Surrogate-model predictions

| crystal | functional | separation work [J m⁻²] |
|---|---|---|
| AgCuS (010) [Cmcm] on an As2S3 (010) [P2_1/c] substrate | ML-estimated r2SCAN+rVV10 | 0.3 |